Estimates, from a fitted model

Table. ML-estimated band-gap energy [eV].
K0.85Na0.15Ti2BiO6: 3.34
Ba0.9Mg0.1O: 4.18
K0.5Cs0.5NaTe: 2.63
GeRh12O20: 1.48
IrGeS (#14): 1.27
Ba2P2Te2O11: 4.56
Zn1.8Hg0.2TaN3 (#186): 2.26
Ca0.1Mg0.9O: 7.33